{"formula": "orthorhombic OsSeO", "sg": "Cmcm", "xc": "ML-DFT-r2SCAN", "bulk modulus [GPa]": 135}
{"formula": "orthorhombic Mn₂Au₂Te", "sg": "Cmcm", "xc": "ML-r2SCAN+rVV10", "bulk modulus [GPa]": 68}
{"formula": "tetragonal Al₇AsP₃", "sg": "I4/mmm", "xc": "ML-DFT-r2SCAN", "bulk modulus [GPa]": 80}
{"formula": "cubic Hf₃Co₄Be₇Ga", "sg": "Fm3̄m", "xc": "ML-DFT-r2SCAN", "bulk modulus [GPa]": 152}
{"formula": "cubic Ga₄BiSb₃", "sg": "P4̄3m", "xc": "ML-DFT-r2SCAN", "bulk modulus [GPa]": 50.2}
{"formula": "cubic LiTiCoSi", "sg": "F4̄3m", "xc": "ML-r2SCAN+rVV10", "bulk modulus [GPa]": 169}
{"formula": "CoPd2F6", "sg": "Pmm2", "xc": "ML-DFT-r2SCAN", "bulk modulus [GPa]": 65}
{"formula": "tetragonal Ca₂Pt₂Pd", "sg": "P4/mbm", "xc": "ML-DFT-r2SCAN", "bulk modulus [GPa]": 93}
{"formula": "rhombohedral K₁₃GaSn₇As₁₀P₂", "sg": "R3m", "xc": "ML-r2SCAN+rVV10", "bulk modulus [GPa]": 24.9}
{"formula": "Zn7AlSi2", "sg": "I4/mmm", "xc": "ML-DFT-r2SCAN", "bulk modulus [GPa]": 82}
{"formula": "SnYCuSe3", "sg": "Cmcm", "xc": "ML-r2SCAN+rVV10", "bulk modulus [GPa]": 48.5}
{"formula": "GdIn23B8N32", "sg": "P1", "xc": "ML-DFT-r2SCAN", "bulk modulus [GPa]": 151}